# Approximate values from a learned model for known or invented materials (not calculations)

Calculations on tetragonal Ga2BeSiN4 (I-42m, No. 121) with ML-r²SCAN (remark: without LO-TO splitting) yield a highest-frequency Γ mode without LO–TO splitting of 841 cm⁻¹.

With ML-r2SCANh, we obtain for tetragonal BeAg2SiTe4 (I-4, No. 82) (remark: without LO-TO splitting) a highest-frequency Γ mode without LO–TO splitting of 446 cm⁻¹.

With ML-r²SCAN, we obtain for MgGa2GeO6 (C2/c) (remark: without LO-TO splitting) a highest-frequency Γ mode without LO–TO splitting of 842 cm⁻¹.

Calculations on triclinic C14H18N2Ni2O14 (P-1, No. 2) with ML-r2SCAN+U (remark: without LO-TO splitting) yield a highest-frequency Γ mode without LO–TO splitting of 3533 cm⁻¹.

Calculations on SrGd2HfO6 (R3) with ML-r²SCAN (remark: without LO-TO splitting) yield a highest-frequency Γ mode without LO–TO splitting of 640 cm⁻¹.

With ML-r²SCAN, we obtain for orthorhombic BiGaY2O7 (Imma, No. 74) (remark: without LO-TO splitting) a highest-frequency Γ mode without LO–TO splitting of 707 cm⁻¹.

Calculations on tetragonal AlInBaTe4 (P4/nbm, No. 125) with ML-r2SCAN+rVV10 (remark: without LO-TO splitting) yield a highest-frequency Γ mode without LO–TO splitting of 323 cm⁻¹.

With ML-r2SCAN+rVV10, we obtain for trigonal GaInSe (P-3m1, No. 164) (remark: without LO-TO splitting) a highest-frequency Γ mode without LO–TO splitting of 225 cm⁻¹.

Calculations on cubic MgY2S4 (Fd-3m, No. 227) with ML-r²SCAN (remark: without LO-TO splitting) yield a highest-frequency Γ mode without LO–TO splitting of 344 cm⁻¹.

With ML-r2SCAN+rVV10, we obtain for orthorhombic Er4GeSe3 (Pnma, No. 62) (remark: without LO-TO splitting) a highest-frequency Γ mode without LO–TO splitting of 219 cm⁻¹.

Calculations on tetragonal SnBa14GeN12 (P4/nmm, No. 129) with ML-r²SCAN (remark: without LO-TO splitting) yield a highest-frequency Γ mode without LO–TO splitting of 623 cm⁻¹.

Calculations on monoclinic WTe2O7 (P21/c, No. 14) with ML-r²SCAN (remark: without LO-TO splitting) yield a highest-frequency Γ mode without LO–TO splitting of 952 cm⁻¹.

Calculations on Ba3RaMo4O16 (P1) with ML-r²SCAN (remark: without LO-TO splitting) yield a highest-frequency Γ mode without LO–TO splitting of 920 cm⁻¹.

Calculations on tetragonal Ir2Co3Ti9Ta6C10 (P-42m, No. 111) with ML-r²SCAN (remark: without LO-TO splitting) yield a highest-frequency Γ mode without LO–TO splitting of 708 cm⁻¹.

Calculations on CuSeO4 (P2/c) with ML-HSEsol (remark: without LO-TO splitting) yield a highest-frequency Γ mode without LO–TO splitting of 837 cm⁻¹.

Calculations on triclinic CdLi2SiSe4 (P1, No. 1) with ML-r²SCAN (remark: without LO-TO splitting) yield a highest-frequency Γ mode without LO–TO splitting of 452 cm⁻¹.